Estimated by a model fitted to DFT

At the estimated HSE06 level, Si at an As site paired with Te substituting for As in zinc-blende GaAs shows an energy released by the reaction Si_As(-1) + Te_As(+1) → Si_As–Te_As(0) of 0.28 eV. According to ML-estimated HSE06, the Be_Ge-C_O pair in rutile GeO2 has a pair binding energy at total charge +2 of 4.89 eV. According to ML-HSE06, Ca on B's site next to Mg on B's site in cubic BAs [F-43m] has a binding energy (positive if they attract) (between neutral defects) of 0.99 eV. At the estimated DFT-HSE06 level, a Ga vacancy defect paired with a vanadium interstitial defect in GaN (gallium nitride) shows an E_bind (positive if bound) for n-type limit, EF = Ec of 3.91 eV. At the ML-estimated HSE06 level, P at a W site next to a C interstitial in tungstenite (WS2) [P63/mmc] shows a binding energy evaluated at mid-gap of 2.14 eV. According to ML-HSE06 hybrid DFT, tellurium on a lattice site next to a vanadium interstitial defect in diamond cubic Si [Fd3̄m] has a binding energy of the complex (positive = bound) for (Te_Si–vanadiumᵢ)⁺² formed from Te_Si⁺¹ + vanadiumᵢ⁺¹ of 0.34 eV. According to estimated HSE06, Ta occupying one Cu site with substitutional Al on the Cu site as its nearest neighbour in cuprite (Cu2O) has a binding energy associated with Al_Cu(+1) + Ta_Cu(+1) → Al_Cu–Ta_Cu(+2) of 0.06 eV. According to surrogate HSE06, Fe on Sn's site next to Mo on Sn's site in rutile SnO2 (remark: shallow levels aren't counted) has a position of the +1/0 level above the VBM of 2.77 eV.